# Properties predicted by machine learning for known or invented materials

[ML-r²SCAN+rVV10] Cu1 In1 Se4 Zn2 [Cm, monoclinic], (20-1) facet: surface energy γ = 0.55 J m⁻²